Machine-learning estimates, not calculations

Q: What does surrogate r²SCAN+rVV10 give for orthorhombic PtSi(011)/cubic ZrC(100)?
A: The work of separation per unit area is 2.62 J m⁻².

Q: What does surrogate r²SCAN+rVV10 give for cubic LuRh2(111)/orthorhombic Cu3Al(100)?
A: The work of separation per unit area is 3.92 J m⁻².

Task: estimate the surrogate r²SCAN+rVV10 result for cubic TiN(100)/tetragonal CaO2(001) (remark: this method failed a lab check: work of separation).
Answer: work of separation per unit area 1.6 J m⁻²

Q: What does surrogate r²SCAN+rVV10 give for TiO2(110) (P42/mnm)/hexagonal GdInO3(10-10)?
A: The work of separation per unit area is 1.33 J m⁻².